Q: What does ML-HSE06 + SOC give for In0.9375Ga0.0625As/In0.625Ga0.375As0.5P0.5 on In0.3125Ga0.6875Sb(001) (remark: this method failed a lab check)?
A: The valence band discontinuity ΔE_v (positive if higher in the first layer) is 0.0 eV.

Q: What does ML-HSE06 + SOC give for the GaP1−xSbx (x = 0.9375)–InxGa1−xP (x = 0.3125) heterointerface (substrate: InP(001)) (remark: this method failed a lab check)?
A: The valence band discontinuity ΔE_v (positive if higher in the first layer) is 0.9 eV.